Predictions of a model fitted to DFT for real and hypothetical materials:

formula  space group  functional  result
TiTa4Se8  F-43m  ML-DFT (r2SCAN)  plasmonic quality −ε1/ε2 at 633 nm 0.00
SrCa2CuCl8  P-1  ML-DFT (r2SCAN)  elastic constant (C11) 45 GPa